1. La(SN2)Cl in P21/m: ML-r²SCANh predicted electronic band gap E_g with SOC included 4.13 eV
2. Al3CrO6 in R3, No. 146: ML-HSE06 hybrid DFT predicted electronic band gap E_g with SOC included 5.57 eV
3. Na5AlW6O22 in C2: ML-HSE06 hybrid DFT predicted electronic band gap E_g with SOC included 4.88 eV
4. Bi4GeO7 in C2/m, No. 12: ML-HSE06 hybrid DFT predicted electronic band gap E_g with SOC included 1.59 eV
5. Zn3Be2O5 in P21, No. 4: ML-r2SCAN meta-GGA predicted electronic band gap E_g with SOC included 2.78 eV
6. ordered Y3AsTe0.5Se1.5 in C2/m, No. 12: ML-r2SCAN meta-GGA predicted electronic band gap E_g with SOC included 0.00 eV
7. GdNpO4 in R-3m: ML-r2SCAN meta-GGA predicted electronic band gap E_g with SOC included 0.60 eV
8. Tl3AtBr2 in Immm, No. 71: ML-HSE06 hybrid DFT predicted electronic band gap E_g with SOC included 1.79 eV